Approximate values from a learned model

Crystal, Space group, System, Theory, Remark, Result
ScPt2Zn, #225, (111) facet, ML-r2SCAN meta-GGA, -, work function 4.51 eV
ZnP2B12, #62, "(100) facet, from the bulk band edges", ML-HSE06 hybrid DFT, -, ionization energy 5.83 eV
TlDyS2, #166, -, ML-DFT (PBEsol), -, shear modulus 28.7 GPa
dirubidium carbonate (Rb2CO3), #14, "(10-2) facet, from the bulk band edges", ML-r2SCAN meta-GGA, -, ionization energy 3.95 eV
"In0.4375Ga0.5625As0.9375Sb0.0625/GaAs heterojunction, strained to GaAs (001)", -, -, ML-HSE06 with spin–orbit coupling, this method failed a lab check, electron barrier from the first layer into the second 0.36 eV
NbO on β-Ga2O3(100), -, -, ML-r2SCAN with HSE06 band edges, this method failed a lab check, electron barrier 0.46 eV
Si0.8Mg0.2O1.49N0.2 glass, -, -, ML-r2SCAN meta-GGA, a learned potential made the glass, formation energy -2.65 eV/atom
NiNb3N4, Immm, -, ML-r2SCAN meta-GGA, -, plasma frequency 4.10 eV
C4H8MgN2O8Se, #2, -, ML-r2SCAN+rVV10, -, hole mass 12.6 m_e
PbSc3Se6, #12, (10-1) facet, ML-DFT (PBEsol), -, surface energy 0.34 J/m2
ZnGeN2, I-42d, (110) surface, ML-r2SCAN meta-GGA, -, ionization energy 6.03 eV
MnHfIrAu, #99, -, ML-r2SCAN meta-GGA, -, energy of formation -0.61 eV/atom
antimonene monolayer contacted by Nb(110), -, -, ML-r2SCAN+rVV10 with HSE06 band edges, this method failed a lab check, electron barrier 0.76 eV
Ir2O3F, R-3m, -, ML-HSE06 hybrid DFT, -, estimated band gap 0.00 eV
Ni3H, #2, -, ML-r2SCAN meta-GGA, -, bulk modulus 212 GPa
Cu2SiSe4, #121, -, ML-r2SCAN meta-GGA, -, shear modulus 11.3 GPa
Ti4N5, #12, "V_N⁰ center, N-rich", ML-r2SCAN meta-GGA, -, defect formation energy 2.18 eV
Mg3Rh4Sn4, #71, -, ML-r2SCAN meta-GGA, -, energy of formation -0.42 eV/atom
CuAu(101)/WO2(111) interface, -, -, ML-r2SCAN+rVV10, this method failed a lab check, work of separation 1.44 J/m²
amorphous Ge60Mg40 oxide, -, -, ML-r2SCAN+rVV10, a learned potential made the glass, Young's modulus 89 GPa
Pd2CuGa, #139, -, ML-r2SCAN meta-GGA, -, bulk modulus 175 GPa
phenakite-type dilithium molybdate, -, -, ML-PBE0, -, energy of formation -2.22 eV/atom
CaSr on amorphous HfO2, -, -, ML-r2SCAN meta-GGA, a learned potential made the glass; this method failed a lab check, effective work function 3.20 eV
Ti3V7Ir6Pt, #189, "Vac_Ti⁰ center, Ti-rich", ML-r2SCAN meta-GGA, -, defect formation energy 3.47 eV